Rough figures, taken from calculations and perturbed at random

4H-SiC (space group P63mc), F_i interstitial beside the Si vacancy
functional: approximate HSE06
remark: v_Si–F_i(+1) can rearrange into a lower defect; v_Si–F_i can rearrange into a lower defect; v_Si can rearrange into a lower defect
binding energy for E_F pinned at the valence band's top: 3.88 eV

wurtzite GaN, complex of substitutional iron on the gallium sublattice and the nitrogen vacancy
functional: approximate HSE06
binding energy for Fe_Ga(0) + v_N(+3) → Fe_Ga–v_N(+3): 0.15 eV

diamond cubic Si, V_Si defect with Bi on the Si sublattice as its nearest neighbour
functional: approximate HSE06
remark: at or just beyond a band edge in HSE06
+2/+1 level relative to the VBM: 0.23 eV

baddeleyite-type HfO2, extra, interstitial Li atom beside a S atom occupying an O site
functional: approximate HSE06
remark: some electrons of S_O–Li_i(0) may be the host's own; a level of S_O–Li_i may be missing
+1/0 ionization level above the VBM: 5.53 eV

rhombohedral LiTaO3, Hf on interstitial sites, q = +4
functional: approximate r2SCAN
migration barrier (within the (0 0 1) plane): 4.49 eV

zircon (ZrSiO4), Si vacancy paired with an extra, interstitial H atom
functional: approximate HSE06
remark: the host may rearrange around v_Si–H_i(+1); the host may rearrange around v_Si–H_i(0)
transition level above valence band (+1/0): 1.92 eV

hexagonal BN, Al_B-B_N complex
functional: approximate HSE06
fixed-charge binding energy for Al_B(0) + B_N(0) → Al_B–B_N(0): 0.72 eV

β-Ga2O3, Ge_Ga substitutional defect in the first coordination shell of the S_O substitutional defect
functional: approximate HSE06
ε(+3/+1) − E_V: 1.03 eV